# Values estimated by a neural network for possibly hypothetical materials (not simulated directly)

We ran ML-RPBE on a BeSc3N(110) slab [Pm-3m] and found that its energy of oxygen adsorption with the revised Perdew–Burke–Ernzerhof (RPBE) functional is -3.29 eV.

We ran ML-r²SCAN on a Ru5Zr2HfSi2(210) slab [P4/mbm] and found that its meta-GGA (r2SCAN) adsorption energy for *O is -2.04 eV.

We ran an ML model of the study of adsorption in HSE06+D4 (starting from r²SCAN's structures) on a V4AlSc8P4S11(0001) slab [P6_3/mmc] and found that its E_ads(H) from HSE06+D4 is -0.78 eV.

When a Pd4CoFe3(110) slab [P4/mmm] is calculated with ML-r²SCAN, the meta-GGA (r2SCAN) adsorption energy for *H is -0.53 eV.